ordered Hg<sub>0.5</sub>Cd<sub>0.5</sub>F<sub>2</sub> (P4/mmm) was studied in ML-r2SCAN+rVV10, where its m<sub>e</sub>* equals 0.38 m₀.
Within ML-r2SCAN+U+rVV10, Cs<sub>2</sub>CdVBr<sub>6</sub> (Fm-3m) is found to have a m<sub>e</sub>* of 0.30 m₀.
Cs<sub>8</sub>Rb<sub>2</sub>Np<sub>6</sub>S<sub>3</sub>O<sub>21</sub> (P-1) was studied in ML-r2SCAN, where its m<sub>e</sub>* equals 17.9 m₀.
C<sub>14</sub>H<sub>23</sub>NO<sub>2</sub> (P-1) was studied in ML-r2SCAN+rVV10, where its m<sub>e</sub>* equals 7.4 m₀.
Within ML-r2SCAN+U, NiWF6 (R-3) is found to have a m<sub>e</sub>* of 24.3 m₀.
NaCaMgCrSi<sub>4</sub>O<sub>12</sub> (C2) was studied in ML-r2SCAN+U, where its m<sub>e</sub>* equals 8.1 m₀.
Within ML-r2SCAN+rVV10, Rb<sub>5</sub>Y<sub>2</sub>Sb<sub>3</sub>Te<sub>11</sub>Se<sub>3</sub> (Cm) is found to have a m<sub>e</sub>* of 0.33 m₀.
C<sub>10</sub>H<sub>14</sub>CuIS<sub>2</sub> (C2/m) was studied in ML-r2SCAN+rVV10, where its m<sub>e</sub>* equals 3.2 m₀.
YGe<sub>2</sub>VO<sub>8</sub> (I-4m2) was studied in ML-r2SCAN, where its m<sub>e</sub>* equals 3.1 m₀.
Li2MnSi4O10 (P-1) was studied in ML-r2SCAN, where its m<sub>e</sub>* equals 0.57 m₀.
YSbXeCl<sub>9</sub> (Cc) was studied in ML-r2SCAN+rVV10, where its m<sub>e</sub>* equals 9.9 m₀.
C<sub>16</sub>H<sub>13</sub>ClO<sub>2</sub>Se (P-1) was studied in ML-r2SCAN+rVV10, where its m<sub>e</sub>* equals 6.2 m₀.
BiNaFr2I6 (Fm-3m, No. 225) was studied in ML-r2SCAN+rVV10, where its m<sub>e</sub>* equals 0.42 m₀.
CdAl4Sb4Se (R3m) was studied in ML-r2SCAN+rVV10, where its m<sub>e</sub>* equals 0.212 m₀.
K8CdHg3Se8 (P-6) was studied in ML-r2SCAN+rVV10, where its m<sub>e</sub>* equals 0.31 m₀.
Within ML-r2SCAN, Ba<sub>3</sub>Sr<sub>3</sub>Cu<sub>6</sub>Ge<sub>2</sub>S<sub>11</sub> (P2<sub>1</sub>/m) is found to have a m<sub>e</sub>* of 0.62 m₀.
Cs<sub>3</sub>OI (P6<sub>3</sub>/mmc) was studied in ML-r2SCAN+rVV10, where its m<sub>e</sub>* equals 0.37 m₀.
RbLiIrF<sub>6</sub> (P312) was studied in ML-r2SCAN, where its m<sub>e</sub>* equals 27.4 m₀.
Within ML-r2SCAN+U+rVV10, ordered Ba<sub>0.5</sub>Sr<sub>0.5</sub>MnO<sub>3</sub> (C2/m) is found to have a m<sub>e</sub>* of 2.9 m₀.
Fr4Sn8As9P3O48 (P-1) was studied in ML-r2SCAN, where its m<sub>e</sub>* equals 0.48 m₀.
Within ML-r2SCAN, YTa<sub>3</sub>O<sub>9</sub> (P2<sub>1</sub>/m) is found to have a m<sub>e</sub>* of 1.10 m₀.
TlGeF<sub>3</sub> (R3m) was studied in ML-r2SCAN+rVV10, where its m<sub>e</sub>* equals 0.71 m₀.
Within ML-r2SCAN, BaMn2Se3 (Cmcm) is found to have a m<sub>e</sub>* of 0.79 m₀.
Within ML-r2SCAN+rVV10, LiRbAgCl<sub>3</sub> (R-3) is found to have a m<sub>e</sub>* of 0.50 m₀.
CsAgMgS<sub>2</sub> (Cmme) was studied in ML-r2SCAN+rVV10, where its m<sub>e</sub>* equals 0.46 m₀.
La<sub>5</sub>GaSe<sub>8</sub> (P1) was studied in ML-r2SCAN+rVV10, where its m<sub>e</sub>* equals 0.91 m₀.
CaLaPuO<sub>6</sub> (P-31c) was studied in ML-r2SCAN+U, where its m<sub>e</sub>* equals 22.6 m₀.
Within ML-r2SCAN, CsMgAsO<sub>4</sub> (Pnma) is found to have a m<sub>e</sub>* of 0.47 m₀.
Within ML-r2SCAN, TmBN<sub>2</sub> (R-3m) is found to have a m<sub>e</sub>* of 0.53 m₀.
Within ML-r2SCAN+rVV10, Bi7VSb24S48 (Cm) is found to have a m<sub>e</sub>* of 3.0 m₀.
W<sub>6</sub>AsCl<sub>17</sub> (C2) was studied in ML-r2SCAN+U+rVV10, where its m<sub>e</sub>* equals 14.1 m₀.
Within ML-r2SCAN+rVV10, ordered ZnTe<sub>0.8</sub>Se<sub>0.2</sub> (P3m1) is found to have a m<sub>e</sub>* of 0.165 m₀.